Estimates from a network trained on simulations for real and hypothetical materials:

* Rb4MnAs2S8(110) [P-1, #2], from the bulk band edges: ML-r2SCAN+rVV10 ionization potential 4.24 eV
* SrYAgTe3 [Pnma], (001) surface, from the bulk band edges: ML-r2SCAN ionization potential 3.82 eV
* Pb20H24N2O14Rb2(010) [P-1, #2], from the bulk band edges: ML-HSE06 ionization potential 4.99 eV
* La2Sn2O5(001) [P-4m2, #115], from the bulk band edges: ML-HSE06 ionization potential 5.29 eV
* BaCdS2(100) [Cmcm, #63], from the bulk band edges: ML-HSE06 ionization potential 5.47 eV
* Cd2Zr4O9F2 [C2/m], (010) surface, from the bulk band edges: ML-HSE06 ionization potential 7.73 eV
* Cs8Fe2O7(11-1) [P21/c, #14], from the bulk band edges: ML-HSE06 ionization potential 2.60 eV
* SrNaVO4 [P-1], (10-1) surface, from the bulk band edges: ML-r2SCAN ionization potential 6.42 eV
* YNbO2(SeO3)2(010) [Cmce, #64], from the bulk band edges: ML-HSE06 ionization potential 7.65 eV
* C2H6CoO6(10-1) [P21/c, #14], from the bulk band edges: ML-HSE06 ionization potential 6.72 eV
* Bi2GeSe4(10-17) [R-3m, #166], from the bulk band edges: ML-HSE06 ionization potential 5.16 eV
* MnPtSbO6(010) [C2/c, #15], from the bulk band edges: ML-r2SCAN+U ionization potential 6.44 eV
* Ca2MgMoN4 [Pmn21], (110) surface, from the bulk band edges: ML-r2SCAN ionization potential 3.27 eV
* Mg2NO4(110) [I41/amd, #141], from the bulk band edges: ML-r2SCAN+U ionization potential 5.49 eV
* KNa3Ag2P2(001) [Pm, #6], from the bulk band edges: ML-HSE06 ionization potential 2.57 eV
* Sr3(VO4)2 [R-3m], (10-11) surface, from the bulk band edges: ML-r2SCAN ionization potential 5.07 eV
* GaTaO4(011) [P2/c, #13], from the bulk band edges: ML-HSE06 ionization potential 7.95 eV
* LiTiO2 [P-1], (010) surface, from the bulk band edges: ML-HSE06 ionization potential 3.02 eV
* GeO(110) [Pmn21, #31], from the bulk band edges: ML-r2SCAN+rVV10 ionization potential 5.12 eV
* CsTiBO4 [F-43m], (110) surface, from the bulk band edges: ML-r2SCAN ionization potential 6.98 eV
* SrRa2(CO3)2F2(130) [Cmcm, #63], from the bulk band edges: ML-HSE06 ionization potential 6.09 eV
* TmSc3O6(110) [F-43m, #216], from the bulk band edges: ML-r2SCAN (remark: 4f levels left out) ionization potential 5.67 eV
* Li6CaCeO6(0001) [P-31c, #163], from the bulk band edges: ML-HSE06 ionization potential 5.03 eV
* MgMnSi2O6 [C2/c], (001) surface, from the bulk band edges: ML-r2SCAN+U ionization potential 5.80 eV
* AlVO4(001) [P-1, #2], from the bulk band edges: ML-HSE06 ionization potential 8.77 eV
* Sc2PO4(AsO4) [P21/m, #11], (101)-oriented surface, from the bulk band edges: ML-HSE06 ionization potential 9.19 eV
* BaAgCrSe3 [P21/m], (11-3) surface, from the bulk band edges: ML-r2SCAN ionization potential 4.33 eV
* SiP2O7(100) [P-1, #2], from the bulk band edges: ML-r2SCAN ionization potential 10.81 eV
* BiAlTe(001) [Pnma, #62], from the bulk band edges: ML-HSE06 ionization potential 5.28 eV
* NaOH·4H2O [P21/c], (11-1) surface, from the bulk band edges: ML-r2SCAN+rVV10 ionization potential 6.24 eV
* langasite-type La3Ga5ZrO14(10-10), from the bulk band edges: ML-r2SCAN ionization potential 7.29 eV
* BaAg2MgV2O8(01-11) [P-3, #147], from the bulk band edges: ML-HSE06 ionization potential 7.19 eV